Surrogate-model predictions

Zn(0001) (P63/mmc)/Mo2C(010) (Pbcn) interface
functional: surrogate r²SCAN+rVV10
work of separation W_sep: 3.14 J m⁻²

MgCu2(110) (Fd-3m)/BaBiO3(10-1) (C2/m) interface
functional: surrogate r²SCAN+rVV10
remark: this method failed a lab check: work of separation
work of separation W_sep: 2.64 J m⁻²

BaMg2Sb2(10-11) (P-3m1)/Ca4Bi2O(001) (I4/mmm) interface
functional: surrogate r²SCAN+rVV10
work of separation W_sep: 0.77 J m⁻²

P4/nmm Ta2Se(001) on Pca21 ZrO2(100)
functional: surrogate r²SCAN+rVV10
remark: this method failed a lab check: work of separation
work of separation W_sep: 0.37 J m⁻²

In(101) (I4/mmm)/Bi2O2Se(112) (I4/mmm) interface
functional: surrogate r²SCAN+rVV10
remark: this method failed a lab check: work of separation
work of separation W_sep: 0.83 J m⁻²

Fm-3m HoS(100) on P-4m2 AlInAs2(001) [zincblende (100)]
functional: surrogate r²SCAN+rVV10
remark: this method failed a lab check: work of separation
work of separation W_sep: 0.98 J m⁻²

CoSi2(111) covered by Zn(0001)
functional: surrogate r²SCAN+rVV10
remark: this method has passed no lab check, and failed one on pairs that react
work of separation W_sep: 1.97 J m⁻²

Fm-3m BaF2(111) on I-42d CuBS2(103)
functional: surrogate r²SCAN+rVV10
work of separation W_sep: 0.41 J m⁻²

Ta(100) (Im-3m)/RbGeI3(110) (Pm-3m) interface
functional: surrogate r²SCAN+rVV10
remark: this method failed a lab check: work of separation
work of separation W_sep: 2.25 J m⁻²

AuSn(10-10) (P63/mmc)/LaCuOSe(100) (P4/nmm) interface
functional: surrogate r²SCAN+rVV10
remark: this method failed a lab check: work of separation
work of separation W_sep: 0.8 J m⁻²

Pm-3m LaSn3(111) on P63mc CdBr2(0001)
functional: surrogate r²SCAN+rVV10
remark: this method failed a lab check: work of separation
work of separation W_sep: 0.38 J m⁻²

ZrO2(100) (P42/nmc)/ZrS3(001) (P21/m) interface
functional: surrogate r²SCAN+rVV10
work of separation W_sep: 0.61 J m⁻²

NbRh3(110) (Pm-3m)/NbAu2(10-11) (P6/mmm) interface
functional: surrogate r²SCAN+rVV10
work of separation W_sep: 3.98 J m⁻²

LaZn(110) (Pm-3m)/BaWO4(112) (I41/a) interface
functional: surrogate r²SCAN+rVV10
remark: this method failed a lab check: work of separation
work of separation W_sep: 1.02 J m⁻²

Rb2O(111) (Fm-3m)/CsICl2(11-20) (R-3m) interface
functional: surrogate r²SCAN+rVV10
work of separation W_sep: 0.6 J m⁻²

HfW2(100) (Fd-3m)/PbI2(0001) (P63mc) interface
functional: surrogate r²SCAN+rVV10
remark: this method failed a lab check: work of separation
work of separation W_sep: 1.19 J m⁻²